Estimates, from a fitted model

# ML-estimated band gap [electron-volts]; ML-estimated volume per atom [Å³]; ML-estimated maximum zone-centre phonon frequency [meV]; ML-estimated formation enthalpy [eV atom⁻¹]
Gd0.8Sc1.2Se3 | 1.19, 24.0, 32, -1.98
Al2O15P7 [C2/m, monoclinic] | 6.01, 14.09, 160, -2.37
La2O16P4Sr3 | 7.42, 13.18, 130, -3.32
EuTaO4 (europium tantalate) | 4.40, 12.57, 99, -3.44
potassium chromium oxide K3CrO3 [P-3c1, trigonal] | 2.05, 18.79, 86, -1.87
Ho0.3Sm0.7ScO3 | 5.49, 12.67, 84, -3.90
lanthanum silver tin selenide LaAgSnSe4 | 1.36, 26.5, 28, -1.05
Pt0.99Pd0.01C2N2 | 3.16, 17.02, 330, 0.29
Sr2YAl4PO12 | 6.60, 12.70, 130, -3.45
Ca2InS5Sb | 2.13, 23.8, 42, -1.34
iron cobalt oxide FeCoO3 | 1.49, 9.50, 80, -1.52
lanthanum holmium nitride La0.4Ho0.6N | 1.48, 16.05, 57, -1.81
Cd0.98Mg0.02SnAg2S4 | 1.82, 24.2, 44, -0.44
rubidium indium arsenide Rb3InAs2 [P21/c, monoclinic] | 0.89, 37.1, 25, -0.54
Mo0.95Si0.05O3 | 2.70, 13.47, 130, -1.96
As2GaLiS6 | 2.47, 22.4, 58, -0.54